We used a machine-learned model to estimate what the named method would give for every value below; these are not calculations or measurements. Some random noise has been added.

At the surrogate HSE06 level, the trapping energy (energy released when the neutral cluster binds one more neutral interstitial) for ruthenium at an interstitial site attached to the dopant-decorated vacancy Mg4V in silicon is 3.1 eV.
Entry for P on Ge's site next to interstitial Ni in zinc-blende SiGe (F-43m, an ordered alloy): surrogate HSE06 binding energy E_b (energy released on pairing) for neutral pair from neutral constituents = 0.7 eV.
In the surrogate HSE06 description of Y on Ge's site next to interstitial Zn in diamond-cubic Ge (Fd-3m), the binding energy (positive if they attract) (between neutral defects) is about 3.3 eV.
In surrogate HSE06, the pair binding energy (positive means attraction) for neutral pair from neutral constituents associated with the sodium-copper pair (Na(Si)–Cuᵢ) in diamond cubic Si (Fd3̄m) is 2.5 eV.
In the case of a single niobium interstitial added to a cluster of two Mg substituted next to a vacancy in diamond-cubic Ge (Fd-3m), the incremental binding energy (separate cluster and interstitial minus the combined complex, all neutral) from surrogate HSE06 is 2.42 eV.
When a complex of yttrium on a lattice site and a chlorine interstitial in diamond-cubic germanium (Fd-3m, no. 227) is treated with surrogate HSE06, the E<sub>bind</sub> (neutral pair from neutral constituents, energy released on pairing) is 2.2 eV.
Surrogate HSE06 | the platinum-sulfur pair ($\mathrm{Pt_{i}}$–$\mathrm{S_{i}}$) in Ge | binding energy (positive if they attract) (between neutral defects) | about 1.00 eV
